monoclinic KNaBa2(BO3)2 (C2/m, #12) was studied in ML-r2SCAN, where its low-frequency dielectric constant equals 10.5. Within ML-r²SCAN and r²SCAN+rVV10, tetragonal Rb3Mg2Cl7 (I4/mmm, #139) is found to have a low-frequency dielectric constant of 6.7. rhombohedral KIn3Mo2O8(OH)6 (R-3m, #166) was studied in ML-r2SCAN, where its low-frequency dielectric constant equals 7.3. Within ML-r2SCAN, monoclinic rubidium niobate (Pm, #6) is found to have a low-frequency dielectric constant of 30.0. tetragonal Ba15Sr5Au8O32 (I4/mmm, #139) was studied in ML-r2SCAN, where its low-frequency dielectric constant equals 16.8. Within ML-r2SCAN, tetragonal rubidium perbromate (I4_1/a, #88) is found to have a low-frequency dielectric constant of 5.22. Within ML-r2SCAN, orthorhombic MnCu2Ge7Se4S9 (Pmn2_1, #31) is found to have a low-frequency dielectric constant of 11.1. Within ML-r²SCAN+U and HSE06, orthorhombic PtDy2NiO5 (Immm, #71) is found to have a low-frequency dielectric constant of 17.9. tetragonal RaSrAg2S2F2 (P4mm, #99) was studied in ML-r2SCAN, where its low-frequency dielectric constant equals 16.5. Within ML-r2SCAN, orthorhombic Y2Zr2TePb6O12 (Cmce, #64) is found to have a low-frequency dielectric constant of 25.4. Within ML-r2SCAN, Ca4RuO6 (P4/ncc) is found to have a low-frequency dielectric constant of 15.6. monoclinic BaMgAlF7 (P2/c, #13) was studied in ML-r2SCAN, where its low-frequency dielectric constant equals 8.0. Within ML-r2SCAN, monoclinic KIrF5 (C2/c, #15) is found to have a low-frequency dielectric constant of 4.79. hexagonal Nb2V4O9 (P6_3, #173) was studied in ML-r²SCAN+U, with HSE06's ε∞, where its low-frequency dielectric constant equals 15.5. Within ML-r²SCANh, monoclinic SrTi6O13 (C2/m, #12) is found to have a low-frequency dielectric constant of 49.4. Within ML-r²SCAN and r²SCAN+rVV10, trigonal BaCd2As2 (P-3m1, #164) is found to have a low-frequency dielectric constant of 20.0. monoclinic BiNi2BAs2O10 (P2_1/m, #11) was studied in ML-r²SCAN+U and HSE06, where its low-frequency dielectric constant equals 12.1. Within ML-r²SCAN and r²SCAN+rVV10, orthorhombic HgZn3Se4 (Pmn2_1, #31) is found to have a low-frequency dielectric constant of 11.5. monoclinic Zn(O2)F2 (P2/c, #13) was studied in ML-r²SCAN and r²SCAN+rVV10, where its low-frequency dielectric constant equals 5.10. tetragonal Na2GeVO5 (P4/nmm, #129) was studied in ML-r²SCAN+U and HSE06, where its low-frequency dielectric constant equals 10.1. tetragonal RaGaAlTe4 (P4/nbm, #125) was studied in ML-r²SCAN and r²SCAN+rVV10, where its low-frequency dielectric constant equals 9.8. Within ML-r²SCANh, AgMgTiNbO6 (R3) is found to have a low-frequency dielectric constant of 25.4. alpha-lanthanum(III) sulfide was studied in ML-HSE06+D3, where its low-frequency dielectric constant equals 18.1. SrCd3Cu3PdF16 (P21) was studied in ML-r2SCAN, where its low-frequency dielectric constant equals 8.3.